These calculated values have been blurred a little, so none is exact.

Property: complex binding energy (neutral defects, isolated defects minus complex); system: the C-C pair (C_i–C_i) in 4H-silicon carbide; approximate DFT-HSE06 value: about 5.54 eV.
Using approximate DFT-HSE06, we find that the complex binding energy (neutral defects, isolated defects minus complex) for the vacancy-F pair (V_Si–F_C) in 4H-silicon carbide (#186) (remark: v_Si can rearrange into a lower defect) is about 5.47 eV.
As for the Si-Be pair (Si_B–Be_B) in h-boron nitride (#194), the complex binding energy (neutral defects, isolated defects minus complex) with approximate DFT-HSE06 comes out at 4.16 eV.
The approximate DFT-HSE06 number for the complex binding energy (neutral defects, isolated defects minus complex) of the S-Hf pair (S_O–Hf_Ga) in β-gallium(III) oxide (#12) is -0.64 eV.
The approximate DFT-HSE06 prediction for the complex binding energy (neutral defects, isolated defects minus complex) of the Hf-Al pair (Hf_In–Al_Zn) in IGZO (InGaZnO4) (#10, ordered alloy) is about -0.03 eV.
Evaluating the complex binding energy (neutral defects, isolated defects minus complex) for N on O's site next to Y on Hf's site in HfZrO4 (Pc, an ordered alloy) with approximate DFT-HSE06 gives about 1.3 eV.
Checked the approximate DFT-HSE06 complex binding energy (neutral defects, isolated defects minus complex) for the H-O pair (H_i–O_N) in 2H-aluminum nitride and got 4.06 eV.
